CsSb4O8 (P1) by ML-DD-r2SCANH with spin-orbit coupling -> estimated band gap 3.8 eV
Ag7Se2S2 (Cm) by ML-r2SCAN -> estimated band gap 0.0 eV
Cu2CaGeSe4(001) slab (I-42d) by ML-r2SCAN -> surface energy 0.3 J/m2
crystalline Nb3YC4 on amorphous HfSiO4 by ML-r2SCAN (remark: a learned potential made the glass; this method failed a lab check) -> effective work function 4.1 eV
Zr2SnO6 (P-1) by ML-r2SCAN (remark: without LO-TO splitting) -> top optical phonon 760 cm-1
Cr2MgSe4 (Fd-3m), Li-on-Mg substitution (LiMg), under the most favorable growth conditions for the defect by ML-r2SCAN+rVV10 with HSE06 band edges (remark: further charges may be stable) -> formation energy with Fermi level in mid gap 0.1 eV
Zn2MnWN4 (I-42m) by ML-r2SCAN -> bulk modulus 160 GPa
Ag3Mg on top of a-HfO2 by ML-r2SCAN (remark: a learned potential made the glass) -> unrelaxed work of separation 1.5 J/m²